ML-estimated point of fusion of the rubidium magnesium bromide Rb2MgBr4 at 300 K: 1100 K
For La3B4: ML-estimated melting temperature T_m ≈ 1800 K
K2LaF5 exhibits an ML-estimated point of fusion of 970 K.
The room-temperature ML-estimated melting point T_m of scandium dioxide is 2188 K.
the bismuth sulfide Bi2S: ML-estimated melting point = 890 kelvins
pretty sure the ML-estimated melting point of the La-Sn compound La5Sn3 is 1778 kelvins
ML-estimated fusion temperature of iridium(III) iodide is 800 K at RT.
Update: the potassium gadolinium bromide K3GdBr6 ML-estimated melting temperature is 928 K.